YZn$_9$Zr$_2$ [P4/mbm, #127], (001) surface by an ML model of the study of adsorption in HSE06+D4 (starting from r2SCAN's structures) -> adsorption energy of O by HSE06+D4 -1.97 eV
CuGaPd$_2$ [P4/mmm, #123], (112) surface by ML-r2SCAN -> surface energy 1.50 J/m²
Al (100) on CaGeN$_2$ (100) by ML-r2SCAN+rVV10 (remark: this method failed a lab check) -> work of separation 2.46 J/m²
amorphous Al$_{0.41}$Si$_{0.3}$Ta$_{0.29}$O$_x$ by ML-r2SCAN (remark: a learned potential made the glass) -> predicted gap with tail states 3.78 eV
I4/mmm Dy2O2Te(103) on P-3m1 Ac2O3(0001) by ML-r2SCAN+rVV10 with HSE06 band edges (remark: 4f levels left out) -> valence offset (film less substrate) 2.34 eV
amorphous Si–As–Sb–Se (21 at.% Si, 13 at.% As, 3 at.% Sb and 63 at.% Se) by ML-r2SCAN+rVV10 (remark: a learned potential made the glass) -> Young's modulus 13.2 GPa
La$_3$N [P6$_3$/mcm, #193] by ML-HSE06 -> predicted band gap 0.00 eV
α-W (110) on ScAlN$_2$ (110) [wurtzite (10-10)] by ML-r2SCAN+rVV10 (remark: this method failed a lab check) -> work of separation 2.84 J/m²